compound, symmetry, system, method, result
CuMg2BS4, I-4, at T = 300 K, ML-r2SCAN, isotopically pure lattice thermal conductivity 6.6 W/(m K)
MnSb2Se4, R-3m, at T = 300 K, ML-r2SCAN+rVV10, isotopically pure lattice thermal conductivity 1.70 W/(m K)
Ho2HgBi2Te7, P-1, -, ML-r2SCAN, mean lattice thermal conductivity with one isotope of each element at 300 K by the Boltzmann equation in r2SCAN 0.65 W/(m K)
Li2ZnNi3O8, P213, temperature: 300, ML-r2SCAN, mean lattice thermal conductivity with one isotope of each element at 300 K by the Boltzmann equation in r2SCAN 15.9 W/(m K)
Cs2PtC2, P-3m1, temperature: 300, ML-r2SCAN, mean lattice thermal conductivity with one isotope of each element at 300 K by the Boltzmann equation in r2SCAN 6.0 W/(m K)
Ag3GaSiO5, P-4, -, ML-r2SCAN, mean lattice thermal conductivity with one isotope of each element at 300 K by the Boltzmann equation in r2SCAN 0.86 W/(m K)
CaIn2C2, P-3m1, temperature: 300, ML-r2SCAN, mean lattice thermal conductivity with one isotope of each element at 300 K by the Boltzmann equation in r2SCAN 10.9 W/(m K)
BaCl2F8, I-4, at T = 300 K, ML-r2SCAN, isotopically pure lattice thermal conductivity 0.84 W/(m K)
Sr2BeHfS5, Cmc21, at T = 300 K, ML-r2SCAN, isotopically pure lattice thermal conductivity 2.02 W/(m K)
Bi3H2I3Br2Cl12, P-1, temperature: 300, ML-r2SCAN, mean lattice thermal conductivity with one isotope of each element at 300 K by the Boltzmann equation in r2SCAN 0.37 W/(m K)
BeHgTe2, I-42d, temperature: 300, ML-r2SCAN+rVV10, mean lattice thermal conductivity with one isotope of each element at 300 K by the Boltzmann equation in r2SCAN 1.60 W/(m K)
CrO2, P-1, at 300 K, ML-r2SCAN, isotopically pure lattice thermal conductivity 21.5 W/(m K)
Hg2GeSO6, I4122, -, ML-r2SCAN, mean lattice thermal conductivity with one isotope of each element at 300 K by the Boltzmann equation in r2SCAN 1.46 W/(m K)
La3Bi5Tc8O40, P1, temperature: 300, ML-r2SCAN, mean lattice thermal conductivity with one isotope of each element at 300 K by the Boltzmann equation in r2SCAN 0.59 W/(m K)
In2Si5AgTe4AsS6, I-42m, -, ML-r2SCAN+rVV10, mean lattice thermal conductivity with one isotope of each element at 300 K by the Boltzmann equation in r2SCAN 0.98 W/(m K)
LiAsP2O7, C2, at T = 300 K, ML-r2SCAN, isotopically pure lattice thermal conductivity 1.65 W/(m K)
K4NaAc3S8, P63/mmc, at T = 300 K, ML-r2SCAN+rVV10, isotopically pure lattice thermal conductivity 1.40 W/(m K)
Sr2YSnN3, Pnma, -, ML-r2SCAN, mean lattice thermal conductivity with one isotope of each element at 300 K by the Boltzmann equation in r2SCAN 3.6 W/(m K)
MnSn2O3, Cmcm, -, ML-r2SCAN+rVV10, mean lattice thermal conductivity with one isotope of each element at 300 K by the Boltzmann equation in r2SCAN 4.4 W/(m K)
CuYO(PO4), Pnma, at T = 300 K, ML-r2SCAN, isotopically pure lattice thermal conductivity 3.8 W/(m K)
CsRb3Tl4O8, P21, at 300 K, ML-r2SCAN, isotopically pure lattice thermal conductivity 0.75 W/(m K)
GdYMoO6, P-1, -, ML-r2SCAN, mean lattice thermal conductivity with one isotope of each element at 300 K by the Boltzmann equation in r2SCAN 2.82 W/(m K)
GaS2, C2/m, -, ML-r2SCAN+rVV10, mean lattice thermal conductivity with one isotope of each element at 300 K by the Boltzmann equation in r2SCAN 7.5 W/(m K)
InMgAsS, P3m1, at T = 300 K, ML-r2SCAN+rVV10, isotopically pure lattice thermal conductivity 15.8 W/(m K)